Estimates, from a fitted model

Columns: ML-estimated thermal conductivity [W/(m K)]; ML-estimated bulk modulus [GPa]; ML-estimated Vickers hardness [GPa]; ML-estimated average volume per atom [Å³]; ML-estimated melting temperature [K]
Cs5CuBi2Cl13 is 0.386 15 0.96 32.4 765
SeCl2 is 1.40 10 0.66 28.8 349
Na3Sb3Ge7Se20 is 0.69 24 1.38 26.8 822
monoclinic Sr3Ge2Sb4 (#14) is 1.55 38 2.69 31.7 1236
BRhSe is 16.9 120 8.3 13.97 1307
BNbS4 is 4.75 37 4.74 19.66 1224
Zr0.75Ti0.25CoSb is 11.7 130 7.9 18.18 1848
Rb2SrSb2F14 is 1.05 17 1.21 16.80 723
Pb0.98Na0.02Ir2O4 is 3.81 140 7.0 12.97 1484
CoGeSe is 6.9 120 7.3 15.76 1281
K6ErCl9 is 1.17 17 0.330 30.7 970
Ta2NiPt4 is 18.9 260 5.6 14.95 1980
Sm2Ti2CdS8 is 0.71 73 3.13 21.1 1403
YAlS3 is 1.64 59 3.46 21.8 1415
AlVFe1.9Pt0.1 is 18.5 210 9.0 11.90 1852
BaTiS2.8Se0.2 is 0.401 60 2.36 23.2 1488
Cu1.6CdIn1.4Se4 is 2.45 54 1.86 24.9 1170
SrH2O2 is 8.1 32 2.54 11.96 1016
Ca3GaSb3 is 1.48 41 2.79 29.4 1355
LiCrSiS4 is 1.55 52 3.64 18.31 1231
YbZn2Bi2 is 1.92 46 1.70 27.3 1037
TiSbPd is 3.09 110 4.20 18.35 1521
Ba3Gd4P4S19 is 0.95 42 2.53 24.1 1411
Ca1.004Mg0.982Fe0.011Mn0.0021In0.0009C2O6 is 5.7 100 3.80 10.60 1313